Machine-learning estimates, not calculations

| compound | method | remark | result |
|---|---|---|---|
| Fm-3m Co2FeAl(111) on F-43m BAs(111)A | ML-estimated r2SCAN+rVV10 | this method failed a lab check: work of separation | separation work 3.9 J m⁻² |
| Fe(110) on a HfO2(001) (tetragonal zirconia structure) substrate | ML-estimated r2SCAN+rVV10 | this method failed a lab check: a work of adhesion's change between two substrates | ideal work of separation (W_sep) 1.76 J m⁻² |
| Pm-3m AuZn(100) on I-43m Pd16S7(110) | ML-estimated r2SCAN+rVV10 | - | separation work 3.12 J m⁻² |
| CuZn(110) on a GaN(11−20) (wurtzite type) substrate | ML-estimated r2SCAN+rVV10 | this method failed its lab check | ideal work of separation (W_sep) 1.64 J m⁻² |
| Rh(110) (Fm-3m)/Pt3Ge(101) (I4/mcm) junction | ML-estimated r2SCAN+rVV10 | - | separation work 3.88 J m⁻² |
| CrB(111) (Cmcm)/YB2(10-11) (P6/mmm) junction | ML-estimated r2SCAN+rVV10 | - | separation work 3.23 J m⁻² |
| TaNi2(110) (I4/mmm)/ZrGe2(010) (Cmcm) junction | ML-estimated r2SCAN+rVV10 | - | separation work 3.71 J m⁻² |
| HfB12(111) (Fm-3m)/LiPb(01-12) (R-3m) junction | ML-estimated r2SCAN+rVV10 | - | separation work 1.8 J m⁻² |
| P-3m1 Ta2C(01-11) on P42/mnm IrO2(101) | ML-estimated r2SCAN+rVV10 | - | separation work 4.3 J m⁻² |
| Im-3m Na(111) on Fm-3m ThSe(100) | ML-estimated r2SCAN+rVV10 | - | separation work 0.37 J m⁻² |
| CuS2(100) (Pa-3)/PdS2(001) (Pbca) junction | ML-estimated r2SCAN+rVV10 | this method failed a lab check: work of separation | separation work 0.42 J m⁻² |
| Al(001) on MoO2(−101) (tugarinovite structure) | ML-estimated r2SCAN+rVV10 | this method has passed no lab check, and failed one on pairs that react | ideal work of separation (W_sep) 2.77 J m⁻² |